ML-DFT-r2SCAN gives a (1 1 0) slab of Ag₃AsS₄ (silver thioarsenate) in Pmn2₁ (from the bulk band edges) a VBM depth below vacuum of 5.66 eV. ML-DFT-HSE06 predicts that KAgY2F8 in P21/m has a predicted bandgap energy of 5.30 eV. ML-DFT-r2SCAN gives CeK₄Pu₃S₁₅Si₃ in P2₁ a high-frequency dielectric constant ε∞ (r2SCAN) of 4.76. ML-r²SCAN+rVV10 predicts that amorphous Sn58Ga24Zn9In9 oxide (remark: a learned potential made the glass) has a mass density (ρ) of 6.32 g/cm3. ML-r²SCAN+rVV10 gives PbRb₂Sn in C2/c a predicted bandgap energy of 0.82 eV. ML-DFT-r2SCAN predicts that CuMnSe in Pnma has a bulk modulus K of 68 GPa. ML-DFT-HSE06 gives Mn₂RuS₄ in C2/m a predicted bandgap energy of 0.00 eV. ML-r²SCAN+rVV10 predicts that BiInLaSb in C2/m has a plasma frequency ωp of 2.67 eV.